Task: estimate the ML-DFT-r2SCAN result for Hf2Co2Cu (Immm).
Answer: predicted band gap 0.00 eV

Q: What does ML-DFT-r2SCAN give for Sn3Sb3Ir2Au4 (P4/n)?
A: The predicted band gap is 0.00 eV.